formula & symmetry & theory & interband imaginary permittivity ε″ at 2 eV \\
\hline
TiNbZn$_2$ & P4$_3$32, no. 212 & ML-r2SCAN & 20 \\
Y$_9$Cu$_3$C$_2$ & P-3m1, no. 164 & ML-r2SCAN & 14 \\
Ba$_2$MgCu$_2$ & Cmc2$_1$, no. 36 & ML-r²SCAN+rVV10 & 10 \\
Mn$_3$Nb$_2$Cu$_2$Ag$_5$ & P-1, no. 2 & ML-r2SCAN & 22 \\
Hf3Tl4C6 & R-3m & ML-r2SCAN & 14 \\
LaY2Sc3Ge3 & P-1 & ML-r2SCAN & 17 \\
Sr$_6$La$_3$Y$_4$Mg$_{11}$ & P4/mbm, no. 127 & ML-r2SCAN & 11 \\
MgPd$_5$ & Cmmm, no. 65 & ML-r2SCAN & 18 \\
YAu$_9$Sn$_3$ & P2/m, no. 10 & ML-r2SCAN & 19 \\
YRh$_5$Sb & P4/mmm, no. 123 & ML-r2SCAN & 20 \\
La$_2$Au$_4$SnGe$_3$ & P-4m2, no. 115 & ML-r2SCAN & 22 \\
Ca$_2$NdIr$_4$Ge$_3$ & P-4m2, no. 115 & ML-r2SCAN & 17 \\